Approximate values from a learned model for possibly hypothetical materials (not simulated directly).

Task: estimate the ML-r2SCAN result for amorphous Si72Al18Y10 oxynitride with 30% N (remark: a learned potential made the glass).
Answer: formation energy per atom -2.40 eV/atom